Estimated by a model fitted to DFT

{"formula": "2H-AlN", "case": "As_N-Li_Al pair", "xc": "estimated HSE06 hybrid DFT", "E_bind for (As_N–Li_Al)^{+1} formed from As_N^{+1} + Li_Al^{0} (positive means attraction) [eV]": 3.62}
{"formula": "monoclinic HfO2", "sg": "P21/c", "case": "La_Hf-N_i pair", "xc": "ML-estimated HSE06 hybrid DFT", "E_bind for neutral pair from neutral constituents (positive means attraction) [eV]": 2.55}
{"formula": "monoclinic GaInO4Zn", "sg": "P2/m", "case": "Ba_Zn-Sr_Zn pair, chemically ordered alloy", "xc": "ML-HSE06 hybrid DFT", "E_bind for (Ba_Zn–Sr_Zn)^{+2} formed from Ba_Zn^{+1} + Sr_Zn^{+1} (positive means attraction) [eV]": 0.17}
{"formula": "4H-SiC", "sg": "P63mc", "case": "Ag on C's site next to Ge on Si's site", "xc": "ML-estimated HSE06 hybrid DFT", "E_bind for neutral pair from neutral constituents (positive means attraction) [eV]": 0.2}
{"formula": "α-Al2O3", "sg": "R-3c", "case": "F_O-N_i pair", "xc": "ML-estimated HSE06 hybrid DFT", "E_bind for (F_O–N_i)^{+4} formed from F_O^{+1} + N_i^{+3} (positive means attraction) [eV]": -0.84}
{"formula": "hexagonal La2O3", "case": "As_O-Nb_La pair", "xc": "estimated HSE06 hybrid DFT", "E_bind for (As_O–Nb_La)^{0} formed from As_O^{-1} + Nb_La^{+1} (positive means attraction) [eV]": 1.25}
{"formula": "wurtzite ZnO", "sg": "P63mc", "case": "Cd on Zn's site next to Lu on Zn's site", "xc": "estimated HSE06 hybrid DFT", "E_bind for neutral pair from neutral constituents (positive means attraction) [eV]": 0.07}
{"formula": "zinc blende AsGa", "case": "Cu substituting for Ga next to vanadium at an interstitial site", "xc": "ML-HSE06 hybrid DFT", "E_bind for (Cu_Ga–vanadium_i)^{+1} formed from Cu_Ga^{-1} + vanadium_i^{+2} (positive means attraction) [eV]": 1.26}
{"formula": "zinc blende CdTe", "case": "As_Te-C_Cd pair", "xc": "estimated HSE06 hybrid DFT", "E_bind for (As_Te–C_Cd)^{-1} formed from As_Te^{-1} + C_Cd^{0} (positive means attraction) [eV]": 0.46}
{"formula": "cubic BAs", "sg": "F-43m", "case": "interstitial Cu next to interstitial Ni", "xc": "surrogate HSE06 hybrid DFT", "E_bind for neutral pair from neutral constituents (positive means attraction) [eV]": 0.31}
{"formula": "zinc-blende SiGe", "sg": "F-43m", "case": "B on Ge's site next to Zn on Si's site, an ordered alloy", "xc": "ML-HSE06 hybrid DFT", "E_bind for (B_Ge–Zn_Si)^{0} formed from B_Ge^{-1} + Zn_Si^{0} + h⁺ (positive means attraction) [eV]": 0.16}
{"formula": "wurtzite GaN", "sg": "P63mc", "case": "Ag on Ga's site next to S on N's site", "xc": "ML-HSE06 hybrid DFT", "E_bind for (Ag_Ga–S_N)^{+1} formed from Ag_Ga^{0} + S_N^{+1} (positive means attraction) [eV]": 0.49}
{"formula": "α-quartz O2Si", "sg": "P3221", "case": "N_O-N_i pair", "xc": "surrogate HSE06 hybrid DFT", "E_bind for EF = Ev + Eg/2 (positive means attraction) [eV]": 2.51}
{"formula": "2H-WSe2", "sg": "P63/mmc", "case": "Si on W's site next to Ta on W's site", "xc": "ML-HSE06 hybrid DFT", "E_bind for neutral pair from neutral constituents (positive means attraction) [eV]": 0.1}
{"formula": "rutile GeO2", "sg": "P42/mnm", "case": "Ga on Ge's site next to I on O's site", "xc": "ML-estimated HSE06 hybrid DFT", "E_bind for (Ga_Ge–I_O)^{+2} formed from Ga_Ge^{0} + I_O^{+2} (positive means attraction) [eV]": 1.62}
{"formula": "beta-Ga2O3", "sg": "C2/m", "case": "interstitial Cr next to interstitial K", "xc": "surrogate HSE06 hybrid DFT", "E_bind for (Cr_i–K_i)^{+4} formed from Cr_i^{+3} + K_i^{+1} (positive means attraction) [eV]": -0.91}
{"formula": "orthorhombic N2OSi2", "sg": "Cmc21", "case": "Mn_Si-Be_i pair", "xc": "surrogate HSE06 hybrid DFT", "E_bind for neutral pair from neutral constituents (positive means attraction) [eV]": 4.92}
{"formula": "alpha-OSn", "case": "S_O-Si_Sn pair", "xc": "surrogate HSE06 hybrid DFT", "E_bind for neutral pair from neutral constituents (positive means attraction) [eV]": 0.14}
{"formula": "CuAu-type As2GaIn", "case": "La substituting for Ga next to vanadium at an interstitial site, chemically ordered alloy", "xc": "surrogate HSE06 hybrid DFT", "E_bind for neutral pair from neutral constituents (positive means attraction) [eV]": 0.27}
{"formula": "2H-MoS2", "sg": "P63/mmc", "case": "Mg on Mo's site next to P on S's site", "xc": "ML-predicted HSE06 hybrid DFT", "E_bind for (Mg_Mo–P_S)^{-1} formed from Mg_Mo^{0} + P_S^{-1} (positive means attraction) [eV]": 1.07}
{"formula": "cubic BN", "case": "S_N-Y_B pair", "xc": "ML-estimated HSE06 hybrid DFT", "E_bind for (S_N–Y_B)^{0} formed from S_N^{+1} + Y_B^{0} + e⁻ (positive means attraction) [eV]": 0.12}
{"formula": "monoclinic ZrO2", "sg": "P21/c", "case": "Fe on Zr's site next to In on Zr's site", "xc": "estimated HSE06 hybrid DFT", "E_bind for (Fe_Zr–In_Zr)^{0} formed from Fe_Zr^{+1} + In_Zr^{-1} (positive means attraction) [eV]": 0.35}
{"formula": "rutile O2Sn", "case": "C at an interstitial site next to vanadium at an interstitial site", "xc": "surrogate HSE06 hybrid DFT", "E_bind for (C_i–vanadium_i)^{+1} formed from C_i^{0} + vanadium_i^{+1} (positive means attraction) [eV]": 1.79}
{"formula": "C-type O3Y2", "case": "Ge_Y-N_i pair", "xc": "estimated HSE06 hybrid DFT", "E_bind for (Ge_Y–N_i)^{-1} formed from Ge_Y^{+1} + N_i^{-2} (positive means attraction) [eV]": 1.7}
{"formula": "anatase O2Ti", "case": "C_O-Si_Ti pair", "xc": "ML-HSE06 hybrid DFT", "E_bind for Fermi level at the host's own trapped hole's level (positive means attraction) [eV]": 0.98}
{"formula": "diamond (C)", "case": "Sc_C-K_i pair", "xc": "ML-predicted HSE06 hybrid DFT", "E_bind for (Sc_C–K_i)^{+2} formed from Sc_C^{+1} + K_i^{+1} (positive means attraction) [eV]": 0.87}
{"formula": "HfSiO4", "sg": "I41/amd", "case": "F on O's site next to K on Hf's site", "xc": "estimated HSE06 hybrid DFT", "E_bind for (F_O–K_Hf)^{-1} formed from F_O^{+1} + K_Hf^{-2} (positive means attraction) [eV]": 1.65}
{"formula": "cubic TeZn", "sg": "F-43m", "case": "Na_Zn-V_Zn pair", "xc": "ML-estimated HSE06 hybrid DFT", "E_bind for (Na_Zn–V_Zn)^{-3} formed from Na_Zn^{-1} + V_Zn^{-2} (positive means attraction) [eV]": -0.47}
{"formula": "bixbyite In2O3", "sg": "Ia-3", "case": "Nb_In-F_i pair", "xc": "estimated HSE06 hybrid DFT", "E_bind for (Nb_In–F_i)^{+1} formed from Nb_In^{+2} + F_i^{-1} (positive means attraction) [eV]": 1.01}
{"formula": "HfZrO4", "sg": "Pc", "case": "Al on Hf's site next to Sb on Hf's site, an ordered alloy", "xc": "ML-HSE06 hybrid DFT", "E_bind for EF = Ev + Eg/2 (positive means attraction) [eV]": 0.39}
{"formula": "bromellite (BeO)", "case": "Ga_Be-Ti_Be pair", "xc": "ML-predicted HSE06 hybrid DFT", "E_bind for neutral pair from neutral constituents (positive means attraction) [eV]": 0.98}
{"formula": "diamond-cubic Ge", "case": "Be_i-O_i pair", "xc": "ML-HSE06 hybrid DFT", "E_bind for (Be_i–O_i)^{+2} formed from Be_i^{+2} + O_i^{0} (positive means attraction) [eV]": 0.58}